Surrogate-model predictions for materials that may not exist (not first-principles results):

[ML-r²SCAN] Cd(OH)Cl [P63mc]: estimated band-gap energy = 3.0 eV